Estimated by a model fitted to DFT

Q: What does ML-predicted r2SCAN+rVV10 give for Cmcm CrB(010) on Pbca ZnSb(010) (remark: this method failed a lab check: work of separation)?
A: The work of separation is 2.54 J/m².

Q: What does ML-predicted r2SCAN+rVV10 give for the SrHg(100)/PaAs$_2$(001) interface?
A: The work of separation is 1.45 J/m².

Task: estimate the ML-predicted r2SCAN+rVV10 result for I4/mmm MoSi2(001) on Fm-3m ScSe(100).
Answer: work of separation 1.86 J/m²

Task: estimate the ML-predicted r2SCAN+rVV10 result for R-3m Ba2NF(0001) on I4/mmm Th2N2Te(101).
Answer: work of separation 0.75 J/m²

Q: What does ML-predicted r2SCAN+rVV10 give for Pm-3m Pd3Sn(100) on Ccce AuSn4(010)?
A: The work of separation is 2.83 J/m².

Task: estimate the ML-predicted r2SCAN+rVV10 result for the MgB$_2$(10$\bar{1}$1)/WSi$_2$(001) interface.
Answer: work of separation 2.73 J/m²